Compound  Space group  System  Functional  Specific surface energy [J/m^2]
Ba3Ge2As4  C2/c  (10-1) surface  ML-r2SCAN  0.43